Rough figures, taken from calculations and perturbed at random

m-HfO2, Ba on Hf's site next to Sr on Hf's site by approximate HSE06 → location of ε(-2/-4) above the valence band edge 2.47 eV